Approximate values: calculated results with some random noise added.

The approximate HSE06 with spin–orbit coupling number for the dopant segregation energy referenced to the bulk of P for Si in the film (site 3, with 3 Y and 3 Si as neighbours) at a contact of amorphous Y0.33Si0.67 on Si, sample 4 is -1.21 eV.
Note on B for Si in plane 3 (site 1, with 4 Si as neighbours) at a contact of amorphous Ti0.50Si0.50 on Si, sample 14: dopant segregation energy referenced to the bulk with approximate HSE06 with spin–orbit coupling is about -0.54 eV.
The dopant segregation energy referenced to the bulk obtained with approximate r²SCAN (Ansatz, unrelaxed, spin orbit: False) for a-Ti0.50(Si,Ge)0.50/Si0.5Ge0.5 interface model 17 with In_Ge in plane 2 (site 3, first shell of 2 Ge and 2 Si) is -0.39 eV.
Our approximate r²SCAN (VASP, relaxed, k points: 4) estimate of the dopant segregation energy referenced to the bulk for phosphorus replacing silicon at site 1 (surrounded by 3 Ge and 1 Si) in atomic layer 3 of sample 7 of an amorphous Ti0.50(Si,Ge)0.50 contact on Si0.5Ge0.5 is -0.5 eV.
The dopant segregation energy referenced to the bulk for tin replacing silicon at site 1 (surrounded by 3 Ti and 3 Si) in atomic plane 1 of sample 7 of an amorphous Ti0.50Si0.50 contact on silicon, according to approximate HSE06 with spin–orbit coupling, is about -0.2 eV.
Checked the approximate r²SCAN (VASP, relaxed, k points: 4) dopant segregation energy referenced to the bulk for C for Si in the film (site 11, with 7 Ti and 2 Si as neighbours) at a contact of amorphous Ti0.50Si0.50 on Si, sample 7 and got about -0.4 eV.
The dopant segregation energy referenced to the bulk for aluminum replacing silicon at site 2 (surrounded by 1 Ti and 4 Si) in atomic plane 2 of sample 7 of an amorphous Ti0.50Si0.50 contact on silicon, according to approximate HSE06 with spin–orbit coupling, is about -1.1 eV.
At the approximate r²SCAN (VASP, unrelaxed, cells: 2) level, the dopant segregation energy referenced to the bulk for phosphorus replacing silicon at site 1 (surrounded by 1 Ge and 3 Si) in atomic layer 3 of sample 2 of an amorphous Ti0.62(Si,Ge)0.38 contact on Si0.5Ge0.5 is -0.44 eV.
